Surrogate-model predictions for possibly hypothetical materials (not simulated directly)

non-crystalline Hf73C27 (mass density 2.560 g cm⁻³) by ML-r2SCAN+rVV10 (remark: a learned potential made the glass) → E 153 GPa
non-crystalline Fe72Ni14Hf14 by ML-r²SCAN (remark: a learned potential made the glass; the modulus is about 15% above a fully relaxed glass's) → E 135 GPa
28.2In2O3–42.3SnO2–29.5SiO2 glass (mol%) by ML-r2SCAN+rVV10 (remark: a learned potential made the glass) → E 102 GPa
amorphous Fe67Sn22Nb11 by ML-r²SCAN (remark: a learned potential made the glass; the modulus is about 15% above a fully relaxed glass's) → E 105 GPa
82.4MgO–14.7B2O3–2.9K2O glass (mol%) by ML-r2SCAN+rVV10 (remark: a learned potential made the glass) → E 97 GPa
63.9SnO2–20.4Ga2O3–15.6In2O3 glass (mol%) by ML-r2SCAN+rVV10 (remark: a learned potential made the glass) → E 124 GPa
amorphous P23Se52Te25 by ML-r2SCAN+rVV10 (remark: a learned potential made the glass) → E 16 GPa
amorphous Fe74B19Bi7 by ML-r²SCAN (remark: a learned potential made the glass; the modulus is about 15% above a fully relaxed glass's) → E 134 GPa
Si0.52Mg0.48O1.409N0.074 glass by ML-r2SCAN+rVV10 (remark: a learned potential made the glass) → E 101 GPa
amorphous In65P32Sn3 oxide by ML-r2SCAN+rVV10 (remark: a learned potential made the glass) → E 84 GPa
92Al2O3–8Ta2O5 glass (mol%) by ML-r2SCAN+rVV10 (remark: a learned potential made the glass) → E 160 GPa
amorphous As36Al4Se60 by ML-r2SCAN+rVV10 (remark: a learned potential made the glass) → E 16 GPa
non-crystalline Ni52Co25Al23 by ML-r²SCAN (remark: a learned potential made the glass; the modulus is about 15% above a fully relaxed glass's) → E 135 GPa
58Bi2O3–42Ta2O5 glass (mol%) by ML-r2SCAN+rVV10 (remark: a learned potential made the glass) → E 63 GPa
amorphous Ta69La23Si8 oxide by ML-r2SCAN+rVV10 (remark: a learned potential made the glass) → E 84 GPa
non-crystalline Fe58Hf27B15 by ML-r²SCAN (remark: a learned potential made the glass; the modulus is about 15% above a fully relaxed glass's) → E 134 GPa
50.4Sc2O3–49.6SiO2 glass (mol%) by ML-r2SCAN+rVV10 (remark: a learned potential made the glass) → E 109 GPa
76ZnO–19WO3–5GeO2 glass (mol%) by ML-r2SCAN+rVV10 (remark: a learned potential made the glass) → E 72 GPa
ZrO1.24N0.507 glass by ML-r2SCAN+rVV10 (remark: a learned potential made the glass) → E 149 GPa
58.9HfO2–39.6ZrO2–1.5La2O3 glass (mol%) by ML-r2SCAN+rVV10 (remark: a learned potential made the glass) → E 143 GPa
As13Ge17Ga6Se64 glass by ML-r2SCAN+rVV10 (remark: a learned potential made the glass) → E 17 GPa
Si45Sb8Se47 glass by ML-r2SCAN+rVV10 (remark: a learned potential made the glass) → E 30 GPa
amorphous Si52Al26Na22 oxide by ML-r2SCAN+rVV10 (remark: a learned potential made the glass) → E 65 GPa
amorphous Zr66Lu19La8Y7 oxide by ML-r2SCAN+rVV10 (remark: a learned potential made the glass) → E 127 GPa